Estimates, from a fitted model

For each compound: ML-estimated highest Γ-point phonon frequency [cm⁻¹]; ML-estimated thermal conductivity κ [W/(cm K)]; ML-estimated volume per atom [Å³]; ML-estimated bulk modulus K [GPa]
Sr2Fe0.03Ni0.97Te0.91O6 = 755, 0.0285, 12.27, 140
BaGd2Co0.1Ni0.9Se5 = 249, 0.0086, 25.2, 56
Sm6NdB3O15 = 1118, 0.0202, 13.24, 150
Zn2TeF2O3 = 719, 0.0157, 12.72, 72
Cd3SeS3Br = 341, 0.0089, 25.3, 41
Fe0.06La0.94SF = 356, 0.0218, 19.03, 90
SiCu2O4 = 955, 0.054, 10.56, 100
Zn2P2Se5S = 523, 0.0172, 23.0, 34
Nb3O4 (Pm-3n) = 673, 0.059, 11.74, 220
Ca2CeNbO6 = 733, 0.0192, 13.57, 130
NdDyP4H6O16 = 2302, 0.0152, 11.27, 55
Zr1.0104Hf0.0097Ge0.0485Si0.9224P0.0073O4 = 1000, 0.098, 10.86, 230
MnWI5 = 223, 0.0108, 36.3, 15
NiB11H12C = 3049, 0.0346, 9.11, 24
Eu0.96SPb0.04 = 198, 0.0263, 26.7, 59
BaBe3Zn2As3P = 530, 0.0297, 18.34, 66
Zn3In2B4O12 = 1208, 0.073, 10.12, 160
IrWO4 = 811, 0.082, 11.15, 260
Hg0.97Zn0.03Te = 145, 0.0132, 33.4, 43
Ba9Al3TlCdF30 = 581, 0.0122, 15.68, 56
CaAl2Sn = 318, 0.216, 23.3, 51
NaFeVAgO5 = 855, 0.0177, 12.87, 90
TlTa3(TeO6)2 = 944, 0.0148, 14.91, 72
Rb0.1Li1.9O = 604, 0.061, 9.21, 71
Rb2RuO3 = 703, 0.0172, 18.42, 45
fluorine (Cmce) = 1147, 0.0234, 15.27, 3.9
Ge2.1Si0.9N4 = 988, 0.229, 11.49, 210
GdO = 293, 0.160, 14.79, 150
SrSnF4 = 458, 0.0115, 16.10, 34
Si2Fe2O7 = 1072, 0.075, 11.01, 130
Ti5Cu3B = 561, 0.106, 13.88, 150
ZnH12Cr2O12 = 2873, 0.0132, 9.38, 31